Machine-learning estimates, not calculations

According to surrogate r2SCAN, the -1 state of As(i) in BeO (wurtzite) has a diffusion barrier of 1.23 eV. According to estimated HSE06, the nearest-neighbour pair of the O interstitial and a single Sr atom replacing In in cubic In2O3 (remark: shallow levels aren't counted) has a 0/-1 charge-state transition energy above the VBM of 1.6 eV. According to ML-HSE06, N at an interstitial site in the first coordination shell of a single F interstitial in monoclinic ZrO2 has a binding energy (positive if they attract) (F_i(0) + N_i(+2) → F_i–N_i(+2)) of 1.31 eV. According to estimated HSE06, one F atom in place of a host O atom and the Cu interstitial side by side in α-quartz SiO2 has a binding energy evaluated at mid-gap of 0.01 eV. At the ML-HSE06 level, one Ta atom in place of a host B atom paired with the Sc-on-B substitution at nearest-neighbour distance in h-BN (P63/mmc) shows a charge-neutral pair binding energy of 0.88 eV. At the ML-HSE06 level, a complex of substitutional silicon on the hafnium sublattice and tungsten replacing a hafnium atom in HfO2 (Pca21) shows an energy released by the reaction Si_Hf(-1) + W_Hf(-1) → Si_Hf–W_Hf(-2) of 0.17 eV. At the surrogate HSE06 level, the Si-on-O substitution next to a single F atom replacing O in HfZrO4 (Pc) (an ordered alloy) (remark: shallow levels aren't counted) shows a (-1/-3) level measured from the valence band maximum of 5.33 eV. According to ML-estimated HSE06, Zn substituting for Al and an extra Co atom between lattice sites side by side in wurtzite AlN (P63mc) (remark: shallow levels aren't counted) has a transition level above valence band (+1/0) of 2.31 eV.